ML-r2SCAN gives Ru3Ni5 (P4/mmm, No. 123) a volume-normalized absorption cross section of a small nanosphere in water (400–700 nm) of 8.00 μm²/μm³. ML-r2SCAN gives Zr2AuGe4 (R-3m, No. 166) a volume-normalized absorption cross section of a small nanosphere in water (400–700 nm) of 11.9 μm²/μm³. ML-r2SCAN gives AlZnAg4Ir6Pt4Rh2 (P-4m2, No. 115) a volume-normalized absorption cross section of a small nanosphere in water (400–700 nm) of 12.1 μm²/μm³. ML-r2SCAN gives ordered Zr0.5Hf0.5B2 (P6/mmm, No. 191) a volume-normalized absorption cross section of a small nanosphere in water (400–700 nm) of 13.4 μm²/μm³. ML-r2SCAN gives Ni4Rh4Zn (I4/mmm, No. 139) a volume-normalized absorption cross section of a small nanosphere in water (400–700 nm) of 11.5 μm²/μm³. ML-r²SCAN+rVV10 gives SeYAs (I4/mmm, No. 139) a volume-normalized absorption cross section of a small nanosphere in water (400–700 nm) of 25.3 μm²/μm³. ML-r2SCAN gives Ce4Rh4Pt (Pmmn, No. 59) a volume-normalized absorption cross section of a small nanosphere in water (400–700 nm) of 11.1 μm²/μm³. ML-r2SCAN predicts that SmAgGa (C2/m, No. 12) has a volume-normalized absorption cross section of a small nanosphere in water (400–700 nm) of 20.9 μm²/μm³. ML-r2SCAN gives Ba2MgAl2Sn2Au3 (P-4m2, No. 115) a volume-normalized absorption cross section of a small nanosphere in water (400–700 nm) of 18.1 μm²/μm³. ML-r2SCAN gives Ba2NiCo3Sb4 (P-4m2, No. 115) a volume-normalized absorption cross section of a small nanosphere in water (400–700 nm) of 20.7 μm²/μm³. ML-r2SCAN predicts that Ca2Ga4Sn9P9 (P4/mmm) has a volume-normalized absorption cross section of a small nanosphere in water (400–700 nm) of 9.1 μm²/μm³. ML-r²SCAN+rVV10 predicts that Ca5YNb6 (C2/m, No. 12) has a volume-normalized absorption cross section of a small nanosphere in water (400–700 nm) of 19.6 μm²/μm³. ML-r2SCAN gives YNb4Al6Ga2Au6 (P4/mmm, No. 123) a volume-normalized absorption cross section of a small nanosphere in water (400–700 nm) of 13.8 μm²/μm³. ML-r2SCAN gives Mn16Nb15Tl9N8 (R-3m, No. 166) a volume-normalized absorption cross section of a small nanosphere in water (400–700 nm) of 13.0 μm²/μm³. ML-r2SCAN gives Sc5Ta (P-62m, No. 189) a volume-normalized absorption cross section of a small nanosphere in water (400–700 nm) of 15.8 μm²/μm³. ML-r2SCAN predicts that Mg4Ir7Ge6 (Im-3m) has a volume-normalized absorption cross section of a small nanosphere in water (400–700 nm) of 10.1 μm²/μm³. ML-r2SCAN predicts that PdF6 (Cmcm, No. 63) has a volume-normalized absorption cross section of a small nanosphere in water (400–700 nm) of 14.0 μm²/μm³. ML-r2SCAN gives Lu4AuGaO (Cmcm) a volume-normalized absorption cross section of a small nanosphere in water (400–700 nm) of 19.3 μm²/μm³. ML-r2SCAN predicts that La15Al2Ga3Rh15 (P-4m2) has a volume-normalized absorption cross section of a small nanosphere in water (400–700 nm) of 13.9 μm²/μm³. ML-r²SCAN+rVV10 gives Cu3TiTe3Se (R3m, No. 160) a volume-normalized absorption cross section of a small nanosphere in water (400–700 nm) of 10.6 μm²/μm³. ML-r2SCAN gives LiYCo4 (P-6m2, No. 187) a volume-normalized absorption cross section of a small nanosphere in water (400–700 nm) of 16.6 μm²/μm³. ML-r2SCAN gives CuAg2Zn8 (C2/m, No. 12) a volume-normalized absorption cross section of a small nanosphere in water (400–700 nm) of 9.9 μm²/μm³. ML-r2SCAN predicts that Si2AgBiS (I4/mmm, No. 139) has a volume-normalized absorption cross section of a small nanosphere in water (400–700 nm) of 12.5 μm²/μm³. ML-r2SCAN predicts that Ca2IrCuAl (Imm2, No. 44) has a volume-normalized absorption cross section of a small nanosphere in water (400–700 nm) of 22.8 μm²/μm³. ML-r2SCAN predicts that MgBeZn3 (P2_1/m, No. 11) has a volume-normalized absorption cross section of a small nanosphere in water (400–700 nm) of 7.16 μm²/μm³. ML-r2SCAN predicts that Sc2V3Zn (R-3m, No. 166) has a volume-normalized absorption cross section of a small nanosphere in water (400–700 nm) of 16.1 μm²/μm³. ML-r2SCAN predicts that CrPb3Ru4 (Pmmm) has a volume-normalized absorption cross section of a small nanosphere in water (400–700 nm) of 11.3 μm²/μm³. ML-r²SCAN+rVV10 gives AcY14As8S7 (P63/mmc) a volume-normalized absorption cross section of a small nanosphere in water (400–700 nm) of 11.2 μm²/μm³. ML-r2SCAN predicts that Sc2Cr3AgPd18 (P4/mmm, No. 123) has a volume-normalized absorption cross section of a small nanosphere in water (400–700 nm) of 14.5 μm²/μm³. ML-r²SCAN+rVV10 gives Y2PtAs (C2/m, No. 12) a volume-normalized absorption cross section of a small nanosphere in water (400–700 nm) of 12.4 μm²/μm³. ML-r2SCAN gives Y5VN6 (C2/m, No. 12) a volume-normalized absorption cross section of a small nanosphere in water (400–700 nm) of 10.2 μm²/μm³. ML-r2SCAN gives Ca2NiGa3Sb4 (P-4m2) a volume-normalized absorption cross section of a small nanosphere in water (400–700 nm) of 12.1 μm²/μm³.